Machine-learning estimates, not calculations

| crystal | functional | work per unit area to separate the interface into two free surfaces [J m-2] |
|---|---|---|
| film of tetragonal Ba2Nb5O9 (001) on tetragonal Hf2Si (001) | ML-predicted r2SCAN+rVV10 | 2.89 |
| P63/mmc Os(10-11) on P6/mmm NbAu2(11-20) | ML-predicted r2SCAN+rVV10 | 4.94 |